Estimated by a model fitted to DFT

Formula & Symmetry & Case & Functional & Remark & Result \\
\hline
ZnTe & F-43m & F hopping via vacancies, zinc-blende, on Te's site, paired with a vacancy of Te, charge +3 & surrogate HSE06 & - & migration barrier 1.36 eV \\
corundum (Al2O3) & - & Be at a site normally held by Al adjacent to C at a site normally held by Al & estimated HSE06 & - & energy gain upon Be_Al(+1) + C_Al(+2) → Be_Al–C_Al(+3) 0.58 eV \\
Y2O3 & Ia-3 & Se interstitial carrying total charge 0, bixbyite & ML-predicted HSE06 & - & long-range migration barrier 1.31 eV \\
orthorhombic YF3 & - & diffusing Ge interstitials, q = 0 & surrogate HSE06 & - & migration barrier 0.61 eV \\
SiGe, ordered as zinc blende (the real alloy is random) & - & Ag at a site normally held by Si adjacent to one O atom in an interstitial position & surrogate HSE06 & shallow levels aren't counted & -1/-2 charge-state transition energy above the VBM 0.95 eV \\
m-ZrO2 & - & C on O's site next to Cu on Zr's site & ML-predicted HSE06 & - & binding energy (Fermi level at the conduction band's bottom) -0.95 eV \\
rutile SnO2 & P42/mnm & I_O-K_Sn complex & estimated HSE06 & - & binding energy for E_F pinned at the valence band's top 2.76 eV \\
bixbyite In2O3 & - & substitutional O on the In site with the Na-on-In substitution as its nearest neighbour & ML-estimated HSE06 & - & binding energy (positive if they attract) (Na_In(-2) + O_In(+1) → Na_In–O_In(-1)) 1.57 eV \\
CuAu-I ordered InGaAs2 & P-4m2 & Y replacing a Ga atom beside C at an As site, an ordered alloy & ML-estimated HSE06 & - & binding energy (positive if they attract) (Fermi level at mid-gap) 0.31 eV \\
wurtzite AlN & - & single Sc atom replacing Al adjacent to Be substituting for Al & ML-estimated HSE06 & - & charge-conserving binding energy for Be_Al(-1) + Sc_Al(0) → Be_Al–Sc_Al(-1) 0.1 eV \\
Si-I & - & nearest-neighbour configuration of Ag substituting for Si and In occupying one Si site & surrogate HSE06 & - & equilibrium binding energy at mid-gap 0.97 eV \\
quartz-type GeO2 & - & Nb-on-Ge substitution and F at a site normally held by O on neighbouring sites & ML-predicted HSE06 & shallow levels aren't counted & transition level for +2/0 relative to the VBM 3.2 eV \\
bulk 2H-WS2 & - & nearest-neighbour configuration of Ge at a site normally held by W and a single In atom replacing W & ML-estimated HSE06 & - & neutral complex dissociation energy 0.04 eV \\
crystalline InGaZnO4, with Ga and Zn ordered in rows & - & hafnium in place of one zinc atom paired with a Hf_Zn substitution & surrogate HSE06 & - & binding energy (positive if they attract) (Hf_Zn(+2) + Hf_Zn(+2) → Hf_Zn–Hf_Zn(+4)) -0.91 eV \\
diamond-cubic Ge & Fd-3m & S at a Ge site paired with Te substituting for Ge & ML-HSE06 & shallow levels aren't counted & transition level above valence band (+2/0) 0.65 eV \\
ZrSiO4 & I41/amd & Fe_Si-Cl_i complex & ML-HSE06 & - & binding energy for Fe_Si(-1) + Cl_i(-1) → Fe_Si–Cl_i(-2) 0.35 eV \\